Surrogate-model predictions

rhombohedral Al4C3(0001) on top of hexagonal MgTe(10-10); estimated r²SCAN+rVV10; ideal work of separation (W_sep): 0.46 J/m2
Fm-3m Th(110) on Fd-3m Si(100); estimated r²SCAN+rVV10 (remark: this method failed a lab check: work of separation); ideal work of separation (W_sep): 2.98 J/m2
tetragonal MoO2(100) on top of D0a Cu3Al(100); estimated r²SCAN+rVV10; ideal work of separation (W_sep): 1.4 J/m2
β-Co(100) on top of B2 SmRh(100); estimated r²SCAN+rVV10; ideal work of separation (W_sep): 3.84 J/m2